All values below are estimates from a machine-learned model of what the named method would give, not calculations or measurements. Some random noise has been added.

Turning to the Cu interstitial and Ag at an interstitial site in adjacent positions in the germanium lattice, the estimated HSE06 binding energy (neutral pair relative to its separate neutral parts, positive if bound) amounts to 0.3 eV.
In this work, the segregation energy (best interface site versus semiconductor bulk, negative values favour pile-up) for an interface between CaGe and Ge(001) containing an interstitial Zn atom (remark: an idealized interface) at the estimated r2SCAN level is about -1.2 eV.
Estimated neutral-state binding energy for a pair of adjacent defects in zinc-blende AlAs comprising the Sb_As substitutional defect and Re occupying one Al site (estimated HSE06): about 0.38 eV.
The estimated HSE06 number for the cumulative binding energy of a vacant site bordered by one In and three B in substitutional positions in silicon (remark: all defects neutral) is 3.56 eV.
For the neutral-interstitial binding energy for Cr at an interstitial site held at a vacant site bordered by three Al in substitutional positions in germanium, the estimated HSE06 value is 3.15 eV.
Estimated HSE06 predicts the association energy (energy released on pairing, with all species neutral) for the first-neighbour pair formed by Sn occupying one Si site and Fe at an interstitial site in Si to be 0.11 eV.
We report the estimated r2SCAN work of separation for W(110) in contact with MoSi2(101) (molybdenum disilicide structure) across an interface containing Al at an areal density of 8.0 nm^-2 (remark: not checked against measurements) as 2.85 J/m².
Within estimated HSE06, the neutral-pair binding energy (positive when the pair is more stable than its separate neutral parts) for a defect pair in bulk 2H-MoS2 with one Br atom in place of a host S atom next to Se at a site normally held by S comes to 0.31 eV.
The table lists the estimated HSE06 pairwise binding energy for interstitial O with one Ta atom in an interstitial position as its nearest neighbour in ZnTe (F-43m) (remark: all defects neutral) as 3.3 eV.
For Ni(001) deposited over an amount of H equivalent to 0.12 ML on Pd-ended PdCoO2(0001) (delafossite structure) (remark: not checked against measurements), the work of separation (relaxed, with the impurity staying on whichever surface gives the lower energy) at the estimated r2SCAN level of theory is 3.98 J/m².
